Estimated by a model fitted to DFT

Q: What does surrogate r²SCAN+rVV10 give for Fm-3m ZrB12(110) on Im-3m V(110)?
A: The work of separation is 5.98 J m⁻².

Q: What does surrogate r²SCAN+rVV10 give for a Cr$_5$B$_3$(001)/BiCuS$_2$(001) stack (remark: this method failed a lab check: work of separation)?
A: The work of separation is 3.63 J m⁻².